cubic Co2MnSi(110) on tetragonal CuGaTe2(110) | ML-r2SCAN+rVV10 (remark: this method failed a lab check) | work of separation: 1.82 J/m^2
hexagonal MoTe2(0001) with a cubic CuCl(110) overlayer | ML-r2SCAN+rVV10 with HSE06 band edges | valence-band offset (CuCl minus MoTe2): -0.45 eV
BaNiB2O5 [P1], Ba and B on each other's sites, charge: 0 | ML-r2SCAN+U | formation energy of a close antisite pair: 4.56 eV
Be2Si6Ni9B4 [Cmcm] | ML-DFT-r2SCAN | bulk elastic modulus: 203 GPa
non-crystalline Ag0.05Ge0.06Sb0.18Se0.71 | ML-DFT-r2SCAN (remark: a learned potential made the glass) | zero-frequency dielectric constant: 18.0
palladium tin boride Pd3SnB [Pm-3m], (100) surface | ML-DFT-r2SCAN | workfunction: 4.57 eV
K3Ga4(PO4)2F9 [P21/m] | ML-DFT-r2SCAN | formation energy from the elements: -2.71 eV per atom
Cu(111) deposited on orthorhombic perovskite-type CaTiO3(100) | ML-r2SCAN+rVV10 with HSE06 band edges | electron injection barrier: 0.21 eV
barium mercury iridium oxide Ba2HgIrO6 [Fm-3m] | ML-r2SCAN+U | estimated E_gap: 0.56 eV
β-Al1.5In0.5O3/β-Al0.25In0.25Ga1.5O3 on β-Al0.75Ga1.25O3(001) | an ML model of a dielectric-dependent hybrid+SOC (remark: this method failed a lab check) | valence-band offset (β-Al1.5In0.5O3 minus β-Al0.25In0.25Ga1.5O3): -0.25 eV
SrHf0.5Sn0.5O3/BaSnO3 on PbZr0.75Sn0.25O3(001) | an ML model of a dielectric-dependent hybrid+SOC (remark: this method failed a lab check) | conduction-band offset (BaSnO3 minus SrHf0.5Sn0.5O3): -3.48 eV
Sb4Se3 [R-3m], V_Sb migration, path: the easiest | ML-r2SCAN+rVV10 on a learned potential's paths | migration energy: 1.00 eV
Ti2AgAu3Al4 intermetallic [P-4m2] | ML-DFT-r2SCAN | formation energy from the elements: -0.40 eV per atom
Ta2B on Si(111) | ML-r2SCAN with HSE06 band edges (remark: this method failed a lab check) | electron injection barrier: 0.46 eV
zinc oxide ZnO [Fm-3m], fluorine incorporated on the oxygen sublattice | an ML model of the study of a defect (r2SCAN, against HSE06's band edges) (remark: further charges may be stable) | defect formation energy E_f (EF at midgap, most favorable chemical potentials): -0.85 eV
cadmium magnesium iridium oxide Cd2MgIrO6 [P21/c] | ML-DFT-r2SCAN | average electron effective mass: 1.56 m_e